Crystal & Symmetry & Method & Result \\
\hline
O7Sr3TaTi & Imm2, No. 44 & ML-r2SCAN+U & interband ε2 (3 eV) 0.225 \\
CsVO2F2 & I41/a & ML-HSE & predicted least direct gap with spin-orbit coupling 4.37 eV \\